formula & symmetry & case & functional & remark & result \\
\hline
SrCa14Ti & P42/mmc & - & ML-r2SCAN meta-GGA & - & bulk modulus 17.9 GPa \\
a-SiO₂/(S,Li)Ox/a-HfO₂ (S:Li = 75:25 in the interlayer) & - & - & ML-r2SCAN meta-GGA & a learned potential made the glass; this method failed a lab check; the HfO2 is largely crystalline & shift in threshold voltage -0.900 V \\
magnesium hexafluoroantimonate & P1̄, no. 2 & - & ML-r2SCAN+rVV10 & without LO-TO splitting & highest-frequency Γ mode without LO–TO splitting 709 cm^-1 \\
cubic YP(100)/tetragonal AlInAs₂(100) [zincblende (110)] junction & - & - & ML-r2SCAN+rVV10 & this method failed a lab check & W_sep 0.75 J m-2 \\
Al₃V₃BPO₁₆ & P1, no. 1 & - & ML-r2SCAN+rVV10 & - & hole effective mass 7.1 m_0 \\
Ba₆Nb₆CdS₂₁O & C2/m, no. 12 & (010)-oriented surface, from the bulk band edges & ML-r2SCAN meta-GGA & - & ionization potential 5.71 eV \\
amorphous Ge29Sb17Te28Se26 & - & - & ML-r2SCAN with HSE06's shift & a learned potential made the glass; this method failed a lab check & predicted E_Tauc 0.71 eV \\
In0.5Ga0.5As0.9375P0.0625/In0.875Ga0.125P on GaP(001) & - & - & ML-HSE06 with spin–orbit coupling & this method failed a lab check & conduction band step from In₀.₅Ga₀.₅As₀.₉₃₇₅P₀.₀₆₂₅ to In₀.₈₇₅Ga₀.₁₂₅P 0.10 eV \\
amorphous Ge₃₀Te₅₈Se₁₂ & - & - & ML-r2SCAN+D3 & a learned potential made the glass & predicted band gap (tail states excluded) 0.99 eV \\
Ba2HfZrO6 & P21/c & neutral O vacancy, O-rich & ML-r2SCAN meta-GGA & - & E_f 7.10 eV \\
Fe₄Ni₆SnGeO₁₆ & P6₃, no. 173 & - & ML-PBEsol+U & without LO-TO splitting & highest-frequency Γ mode without LO–TO splitting 716 cm^-1 \\
ZrCr2 on InAlAs2(001) & - & - & ML-r2SCAN with HSE06 band edges & this method failed a lab check & Schottky barrier height for electrons 0.48 eV \\
cobalt trifluoride & P2₁/c, no. 14 & - & ML-r2SCAN+U & - & hole effective mass 13.0 m_0 \\
Lu₃Si/amorphous HfO₂ & - & - & ML-r2SCAN meta-GGA & a learned potential made the glass & unrelaxed Wad 3.93 J m-2 \\
amorphous 78SiO₂·14Y₂O₃·7.9Al₂O₃ & - & - & ML-r2SCAN+rVV10 & a learned potential made the glass & formation energy per atom (E_form) -3.20 eV per atom \\
Mg in the Al matrix (T = 650 K) & - & - & ML-r2SCAN meta-GGA & - & GB segregation free energy -0.32 eV \\
Rb₃Eu(BS₃)₂ & Pnnm, no. 58 & - & ML-r2SCAN meta-GGA & - & conduction-band effective mass 6.3 m_0 \\
a-SiO₂/(Lu,Cs)Ox/a-HfO₂ (Lu:Cs = 75:25 in the interlayer) & - & - & ML-r2SCAN meta-GGA & a learned potential made the glass; this method failed a lab check; the HfO2 is largely crystalline & shift in threshold voltage -0.626 V \\
SrLa₃Al₄O₁₂ & P4/mmm, no. 123 & - & ML-HSE06 hybrid DFT & - & predicted band gap 0.00 eV \\
Rb2Ta3AgO9 & P4mm & - & ML-r2SCAN meta-GGA & - & predicted band gap 2.23 eV \\
junction between AlP₀.₉₃₇₅Sb₀.₀₆₂₅ and In₀.₁₈₇₅Ga₀.₈₁₂₅P, pseudomorphic on GaP(001) & - & - & ML-HSE06 with spin–orbit coupling & this method failed a lab check & valence band step from In₀.₁₈₇₅Ga₀.₈₁₂₅P to AlP₀.₉₃₇₅Sb₀.₀₆₂₅ -0.25 eV \\
BaSr4Au2O8 & I4/mmm & interstitial H & ML-r2SCAN with HSE06 band edges & further charges may be stable & (+/0) defect level above the top of the valence band 2.07 eV \\
Sc₄Ge₄PO₂F₂₇ & P1, no. 1 & - & ML-r2SCAN+rVV10 & - & predicted band gap 4.10 eV \\
amorphous 35Ta₂O₅·37.8HfO₂·22.4SrO·4.9Lu₂O₃ & - & - & ML-r2SCAN+rVV10 & a learned potential made the glass & modulus of elasticity 97 GPa \\